Estimates for ideal, clean interfaces

film of NiSi(011) on Ag(110) | ML-r2SCAN+rVV10 | work of separation per unit area 2.13 J m⁻²
Fd-3m YRh2(111) on Pm-3m NdHg(110) | ML-r2SCAN+rVV10 | work of separation per unit area 2.79 J m⁻²
film of Fe(111) on NbGe₂(10-10) | ML-r2SCAN+rVV10 | work of separation per unit area 3.83 J m⁻²
P63/mmc C(0001) on P63/mcm Y5Ge3(10-10) | ML-r2SCAN+rVV10 | work of separation per unit area 0.98 J m⁻²
film of FeCo(110) on BaNbO₃(100) | ML-r2SCAN+rVV10 | work of separation per unit area 2.71 J m⁻²
film of BaMoO₄(001) on Ag₂ZnSnS₄(001) | ML-r2SCAN+rVV10 | work of separation per unit area 0.54 J m⁻²
film of Cu₂GeS₃(010) on LiAlGe(110) | ML-r2SCAN+rVV10 | work of separation per unit area 1.09 J m⁻²
W(110)/LaGaO₃(010) (orthorhombic perovskite type) | ML-r2SCAN+rVV10 (remark: this method failed a lab check: a work of adhesion's change between two substrates) | interface separation energy 2.88 J m⁻²
Pnma MoGe2(100) on P4/nmm InBi(001) | ML-r2SCAN+rVV10 | work of separation per unit area 1.2 J m⁻²
film of Tb(0001) on W₅Si₃(100) | ML-r2SCAN+rVV10 | work of separation per unit area 3.59 J m⁻²
P21/m TaSe3(001) on Fm-3m Al(110) | ML-r2SCAN+rVV10 | work of separation per unit area 1.02 J m⁻²
film of BaMoO₃(100) on PtAl(110) | ML-r2SCAN+rVV10 | work of separation per unit area 2.04 J m⁻²
film of LaNi₂(110) on TiH₂(112) | ML-r2SCAN+rVV10 | work of separation per unit area 2.2 J m⁻²
film of Co₂Al₉(101) on hexagonal MoTe₂(0001) | ML-r2SCAN+rVV10 (remark: this method failed a lab check: work of separation) | work of separation per unit area 0.96 J m⁻²
film of Ag₃AsS₄(010) on Th₃N₄(0001) | ML-r2SCAN+rVV10 | work of separation per unit area 1 J m⁻²
film of Y₅Si₃(0001) on HoRh(111) | ML-r2SCAN+rVV10 | work of separation per unit area 3.35 J m⁻²
film of Li₃P(0001) on InP(111)B | ML-r2SCAN+rVV10 | work of separation per unit area 1.1 J m⁻²
film of MgPd(111) on CaWO₄(112) | ML-r2SCAN+rVV10 (remark: this method failed a lab check: work of separation) | work of separation per unit area 0.9 J m⁻²
Fm-3m Ir(111) on Im-3m Li(110) | ML-r2SCAN+rVV10 | work of separation per unit area 3.21 J m⁻²
film of Re(0001) on ZrTe₅(010) | ML-r2SCAN+rVV10 | work of separation per unit area 1.13 J m⁻²
film of CoSn₂(110) on MoP₂(010) | ML-r2SCAN+rVV10 | work of separation per unit area 1.99 J m⁻²
film of AlTi₄N₃(0001) on Bi₂O₃(010) | ML-r2SCAN+rVV10 (remark: this method failed a lab check: work of separation) | work of separation per unit area 2.15 J m⁻²
Pm-3m LaZn(111) on P63/mmc Na3Sb(10-10) | ML-r2SCAN+rVV10 (remark: this method failed a lab check: work of separation) | work of separation per unit area 0.9 J m⁻²
film of NdGa₂(0001) on Ni₃Sn₄(001) | ML-r2SCAN+rVV10 | work of separation per unit area 2.44 J m⁻²
film of K₂S₃(100) on La₂O₂Te(101) | ML-r2SCAN+rVV10 | work of separation per unit area 0.44 J m⁻²
film of MgAu(111) on PdSb₂(111) | ML-r2SCAN+rVV10 | work of separation per unit area 2.36 J m⁻²
film of Cu₂SnTe₃(010) on ScNiBi(110) | ML-r2SCAN+rVV10 (remark: this method failed a lab check: work of separation) | work of separation per unit area 1.8 J m⁻²
film of YbSi₂(10-11) on Pt(111) | ML-r2SCAN+rVV10 | work of separation per unit area 3.91 J m⁻²
film of Mo₂B(001) on Cu₂ZnGeS₄(001) | ML-r2SCAN+rVV10 (remark: this method failed a lab check: work of separation) | work of separation per unit area 2.73 J m⁻²
Fm-3m K2PtCl6(100) on F-43m LiZnN(100) | ML-r2SCAN+rVV10 | work of separation per unit area 0.67 J m⁻²
Pnma SrRuO3(010) on P6/mmm SrPd5(10-10) | ML-r2SCAN+rVV10 | work of separation per unit area 2.11 J m⁻²
film of GdVO₄(110) on hexagonal GaN(10-10) | ML-r2SCAN+rVV10 | work of separation per unit area 1.11 J m⁻²